All values below are estimates from a machine-learned model of what the named method would give, not calculations or measurements. Some random noise has been added.

Density functional theory with estimated r2SCAN puts the relaxed adhesion energy (work per area to split the interface, minimized over which surface keeps the impurity) for a film of Ni(001) on Pd-ended delafossite-type PdCoO2(0001) with O at 5.2 atoms per nm² at the interface (remark: not checked against measurements) at 2.59 J/m².
The estimated r2SCAN value of the relaxed work of separation (cost per unit area of detaching the film, with the impurity on the more favourable face) for the Au(111)/orthorhombic perovskite-type LaGaO3(010) boundary decorated with O impurities at 1.3e15 cm⁻² (remark: not checked against measurements) is 0.3 J/m².
Here the separation energy per unit area (after relaxation, impurity kept on the side that minimizes the energy) for Au(111)/TiN(001) (rock salt structure) with H at 1/4 monolayer coverage between film and substrate (remark: this method has passed no lab check, and failed one on pairs that react) is given by estimated r2SCAN+rVV10 as 1.46 J/m2.
Q: What is the estimated r2SCAN film-substrate work of separation (including relaxation, with the impurity remaining on the surface where it is more stable) for the Pb(111)-on-β-YF3-type YF3(111) interface carrying 1.27 ML of Cl (remark: not checked against measurements)? A: 0.4 J/m².
Q: What is the estimated r2SCAN work of adhesion (energy per area to part the interface into relaxed surfaces, leaving the impurity where the energy is lower) for NiAl(110) in contact with anti-CdI2-type Ta2C(01-12) across an interface containing 4.4 P atoms per square nanometre (remark: not checked against measurements)? A: 1.64 J/m².
The table lists the estimated r2SCAN+rVV10 relaxed separation energy per unit area for an interface holding C at a dose of 1.3e15 cm^-2 between RuAl(110) and WC-ended W2C(110) (ζ-Fe2N structure) (remark: this method has passed no lab check, and failed one on pairs that react) as about 3.0 J/m2.
Result for CuAu(101) deposited over an amount of Cr equivalent to 0.17 ML on rhombohedral perovskite-type LaAlO3(10-10) (remark: this method failed a lab check: a work of adhesion's change between two substrates), estimated r2SCAN+rVV10 level, separation energy per unit area (after relaxation, impurity kept on the side that minimizes the energy): about 1.3 J/m2.
With the estimated r2SCAN+rVV10 functional, the interfacial work of separation for the Mg(0001)/V-ended V3Si(001) (A15 structure) boundary decorated with P at a dose of 1.1e15 cm^-2 (remark: this method has passed no lab check, and failed one on pairs that react) works out to about 1.74 J/m2.
For the Cu(111)/B-ended aluminium diboride-type NbB2(0001) boundary decorated with P at a coverage of 0.62 ML (remark: not checked against measurements), we find the estimated r2SCAN work of separation to be 1.1 J/m².
Note that the estimated r2SCAN relaxed work of separation (cost per unit area of detaching the film, with the impurity on the more favourable face) for Na(110)/rock salt-type TaN(001) with S at an areal density of 13.0 nm^-2 between film and substrate (remark: not checked against measurements) is 0.6 J/m2.
According to estimated r2SCAN+rVV10, the separation energy per unit area (after relaxation, impurity kept on the side that minimizes the energy) for an interface holding an amount of H equivalent to 1/4 ML between Fe(110) and Ni2Si(210) (Co2Si structure) (remark: this method has passed no lab check, and failed one on pairs that react) equals about 3.8 J/m².
